Machine-learning estimates, not calculations

According to ML-predicted r2SCAN, In hopping via vacancies in HfO2 (Pca21) (polar orthorhombic, on Hf's site, paired with a vacancy of Hf, charge -5) has a migration barrier of 2.42 eV.

According to ML-estimated HSE06, the N_O-Te_O pair in bixbyite In2O3 has an association energy for N_O(-1) + Te_O(0) → N_O–Te_O(-1) of 0.29 eV.

According to surrogate HSE06, Ge on Ga's site next to Sr on Ga's site in hexagonal GaN (remark: shallow levels aren't counted) has a transition level above valence band (+1/0) of 0.36 eV.

According to ML-estimated r2SCAN, Ti_Si + V_Si complex with charge -4 in SiC (P63mc) (4H) has an energy barrier for diffusion (excluding formation) of 3.53 eV.

According to estimated HSE06, a complex of Cd on the Zr site and W in place of one Zr atom in monoclinic ZrO2 has an energy released by the reaction Cd_Zr(-2) + W_Zr(-1) → Cd_Zr–W_Zr(-3) of -0.18 eV.

At the ML-predicted HSE06 level, a nearest-neighbor pair of Pd substituting for Si and B in place of one Si atom in diamond cubic Si (remark: shallow levels aren't counted) shows a thermodynamic charge transition level (+1/0) from the valence band of 0.31 eV.

According to estimated HSE06, boron in place of one aluminum atom paired with scandium at an aluminum site in alpha-Al2O3 (R-3c) (remark: shallow levels aren't counted) has a -2/-3 charge-state transition energy above the VBM of 7.97 eV.